Approximate values from a learned model for real and hypothetical materials.

- monoclinic tantalum trisulfide (10-1)/hexagonal titanium diboride (10-12) stack, fit 3: ML-r2SCAN+rVV10 (remark: this method failed a lab check) work of separation 2.28 J/m²
- cubic gold (111)/cubic scandium nitride (100) stack: ML-r2SCAN+rVV10 (remark: this method failed a lab check) work of separation 1.32 J/m²
- titanium disilicide (001) (Fddd)/cubic barium stannate (110) stack, fit 3: ML-r2SCAN+rVV10 (remark: this method failed a lab check) work of separation 2.23 J/m²
- cubic aluminum (111)/orthorhombic zirconia (100) stack: ML-r2SCAN+rVV10 (remark: this method failed a lab check) work of separation 1.31 J/m²